Calculated results with some random noise added

Formula, Case, Method, Remark, -1/-2 level below the conduction band minimum [eV]
monoclinic HfO2, Ti occupying one Hf site with an interstitial F atom as its nearest neighbour, approximate HSE06, Ti_Hf–F_i can rearrange into a lower defect, 1.85